Rough figures, taken from calculations and perturbed at random

A complex of a nitrogen dopant on a carbon site and a sulfur dopant on a carbon site in 4H-SiC was studied in approximate HSE06 hybrid DFT (remark: at or just beyond a band edge in HSE06), where its transition level below conduction band (0/-1) equals -0.64 eV. Within approximate HSE06 hybrid DFT, a complex of a titanium dopant on a hafnium site and hydrogen in an interstitial position in o-HfO₂ in No. 29 (remark: some electrons of Ti_Hf–H_i(-6) may be the host's own; Ti_Hf–H_i(-6) may not be converged) is found to have a transition level above valence band (-3/-6) of 5.94 eV. A complex of an aluminum substitutional and hydrogen in an interstitial position in Si was studied in approximate HSE06 hybrid DFT, where its binding energy (positive if they attract) (Al_Si(-1) + H_i(+1) → Al_Si–H_i(0)) equals 0.8 eV. Within approximate HSE06 hybrid DFT, a complex of an yttrium dopant on an aluminum site and an yttrium dopant on an aluminum site in α-Al₂O₃ in No. 167 is found to have a binding energy (positive if they attract) (Y_Al(+1) + Y_Al(+1) → Y_Al–Y_Al(+2)) of -0.19 eV.